Estimated by a model fitted to DFT

Compound, Functional, Remark, Work of separation [J/m²]
ScSi(010) (Cmcm)/Sb2AsS2(20-1) (C2/m) stack, surrogate r2SCAN+rVV10, this method failed a lab check: work of separation, 1.29
Ti2AlN(0001) (P63/mmc)/Zr5Si3(0001) (P63/mcm) stack, surrogate r2SCAN+rVV10, -, 4.23
LaRu2(100) (Fd-3m)/BaO(100) (Fm-3m) stack, surrogate r2SCAN+rVV10, this method failed a lab check: work of separation, 1.76
Im-3m Ir3Ge7(110) on Pm-3m MgPd(110), surrogate r2SCAN+rVV10, -, 2.38
Ag(111) (Fm-3m)/Y2C(10-14) (R-3m) stack, surrogate r2SCAN+rVV10, -, 1.83
NbN(10-11) (P-6m2)/ScSi(010) (Cmcm) stack, surrogate r2SCAN+rVV10, -, 2.58
TiGe2(010) (Fddd)/Mo2N(001) (I41/amd) stack, surrogate r2SCAN+rVV10, -, 3.06
Cmcm ZrSi(001) on P63/mmc MoSe2(0001), surrogate r2SCAN+rVV10, this method failed a lab check: work of separation, 0.69
Pm-3m TaIr3(100) on I-42m Cu2HgSiTe4(001), surrogate r2SCAN+rVV10, this method failed a lab check: work of separation, 2.95
Pbcn W2C(101) on Fm-3m K2SnCl6(111), surrogate r2SCAN+rVV10, this method failed a lab check: work of separation, 1.75
Pd2B(010) (Pnnm)/NaBr(100) (Fm-3m) stack, surrogate r2SCAN+rVV10, this method failed a lab check: work of separation, 0.58
HfB12(110) (Fm-3m)/Lu2O3(110) (Ia-3) stack, surrogate r2SCAN+rVV10, this method failed a lab check: work of separation, 2.85
Pbcn V2C(110) on Im-3m Ta(110), surrogate r2SCAN+rVV10, -, 4.48
Pm-3m HoHg(111) on F-43m CdTe(110), surrogate r2SCAN+rVV10, this method failed a lab check: work of separation, 1.68
P63/mmc Ti2AlN(10-10) on Im-3m Fe(100), surrogate r2SCAN+rVV10, -, 2.87
P213 OsSi(100) on P63/mmc BaNiO3(11-20), surrogate r2SCAN+rVV10, -, 2.66
Im-3m W(110) on P21/c Sr2B2O5(101), surrogate r2SCAN+rVV10, this method failed a lab check: work of separation, 0.38
P6/mmm NbAu2(10-10) on Cmcm ScGe(010), surrogate r2SCAN+rVV10, -, 2.98
CoAl(110) (Pm-3m)/Ag2F(10-10) (P-3m1) stack, surrogate r2SCAN+rVV10, -, 2.16
Ti(0001) (P63/mmc)/Ti3Ge(101) (I-4) stack, surrogate r2SCAN+rVV10, -, 4.09
I-42d CuInTe2(110) on Fm-3m GeTe(100), surrogate r2SCAN+rVV10, -, 0.48
ZrH2(101) (I4/mmm)/VB2(10-11) (P6/mmm) stack, surrogate r2SCAN+rVV10, -, 3.01
Ni(100) (Fm-3m)/Ni2Si(001) (Pnma) stack, surrogate r2SCAN+rVV10, -, 4.74
Al(111) (Fm-3m)/WB(001) (I41/amd) stack, surrogate r2SCAN+rVV10, -, 3.15
ScPt(110) (Pm-3m)/SnO2(100) (P42/mnm) stack, surrogate r2SCAN+rVV10, this method failed a lab check: work of separation, 3.36
Pm-3m NdCd(110) on Fm-3m Co2MnGe(110), surrogate r2SCAN+rVV10, -, 3.11
TiS2(0001) (P-3m1)/ZrSiO4(110) (I41/amd) stack, surrogate r2SCAN+rVV10, -, 0.19
K(110) (Im-3m)/Nb3Sn(110) (Pm-3n) stack, surrogate r2SCAN+rVV10, -, 1.16
LiPd(10-10) (P-6m2)/TaN(100) (Fm-3m) stack, surrogate r2SCAN+rVV10, -, 2.23
TmIn3(110) (Pm-3m)/PtO2(110) (Pnnm) stack, surrogate r2SCAN+rVV10, this method failed a lab check: work of separation, 3.9
LaNbO4(110) (C2/c)/SnSe2(0001) (P-3m1) stack, surrogate r2SCAN+rVV10, -, 0.41
FeNi(101) (P4/mmm)/SrCl2(111) (Fm-3m) stack, surrogate r2SCAN+rVV10, this method failed a lab check: work of separation, 0.66